{"formula": "Re in Cu at 500 K", "xc": "ML-r2SCAN", "free energy of segregation to grain boundaries [eV]": -0.26}
{"formula": "(10-11) calcium magnesium nitride surface", "sg": "#164", "case": "from the bulk band edges", "xc": "ML-r2SCAN", "ionization potential [eV]": 3.15}
{"formula": "β-In0.25Al0.75GaO3/β-Al1.25In0.5Ga0.25O3 heterostructure on β-Al0.75Ga1.25O3(001)", "xc": "an ML model of a dielectric-dependent hybrid + SOC", "remark": "this method failed a lab check", "hole barrier from the first layer into the second [eV]": 0.03}
{"formula": "amorphous 37.9Al2O3-34.5Y2O3-22.4SrO-5.2SiO2 (mol%)", "xc": "ML-r2SCAN", "remark": "a learned potential made the glass", "formation energy [eV/atom]": -3.41}
{"formula": "2L-RuOCl", "xc": "ML-r2SCAN+rVV10", "remark": "this method failed a lab check", "work of separation [J/m²]": 0.277}
{"formula": "Pd9Cu2Bi", "sg": "P4/mmm", "xc": "ML-r2SCAN", "bulk modulus [GPa]": 166}
{"formula": "AuCr2Te4", "sg": "Fd-3m", "xc": "ML-r2SCAN+rVV10", "predicted band gap [eV]": 0.00}
{"formula": "magnesium tin antimonide MgSnSb2", "sg": "#122", "xc": "ML-HSEsol", "predicted band gap [eV]": 0.97}
{"formula": "amorphous 52WO3-48SiO2 (mol%)", "xc": "ML-r2SCAN+rVV10", "remark": "a learned potential made the glass", "density [g/cm³]": 4.12}
{"formula": "amorphous Ir0.6Mg0.4O1.6 on 4H-SiC", "xc": "ML-r2SCAN with hybrid band edges", "remark": "a learned potential made the glass; this method failed a lab check", "electron barrier [eV]": 0.21}
{"formula": "4H-SiC/a-Sr0.7Y0.3N1.15 interface", "xc": "ML-r2SCAN with hybrid band edges", "remark": "a learned potential made the glass; this method failed a lab check", "electron barrier [eV]": -0.85}
{"formula": "manganese", "sg": "#194", "case": "dilute Ti solute", "xc": "ML-r2SCAN", "heat of solution from its element [eV]": -0.30}